Estimates for ideal, clean interfaces

film of TbAs(100) (Fm3̄m) on SrTiN₂(001) (P4/nmm) by ML-predicted r2SCAN+rVV10 (remark: this method failed a lab check: work of separation) → work of interfacial separation 0.66 J/m²
film of Rh(111) (Fm3̄m) on Ni₂Ge(100) (Pnma) by ML-predicted r2SCAN+rVV10 → work of interfacial separation 3.63 J/m²
film of Ni₅Ge₃(100) (C2) on LuNiSb(110) (F4̄3m) by ML-predicted r2SCAN+rVV10 (remark: this method failed a lab check: work of separation) → work of interfacial separation 2.71 J/m²
film of HoS(100) (Fm3̄m) on CuInS₂(101) (I4̄2d) by ML-predicted r2SCAN+rVV10 (remark: this method failed a lab check: work of separation) → work of interfacial separation 1.17 J/m²
film of SrNbO₃(100) (Pnma) on NiFe₂O₄(100) (Imma) [spinel (110)] by ML-predicted r2SCAN+rVV10 (remark: this method failed a lab check: work of separation) → work of interfacial separation 3.14 J/m²
film of TbZn(100) (Pm3̄m) on YSi₂(101) (I4₁/amd) by ML-predicted r2SCAN+rVV10 → work of interfacial separation 2.64 J/m²
film of Mo₅Si₃(110) (I4/mcm) on Al(111) (Fm3̄m) by ML-predicted r2SCAN+rVV10 → work of interfacial separation 3.48 J/m²
Fm-3m Co2MnSi(110) on R-3m Sr2NBr(10-14) by ML-predicted r2SCAN+rVV10 (remark: this method failed a lab check: work of separation) → work of interfacial separation 1.06 J/m²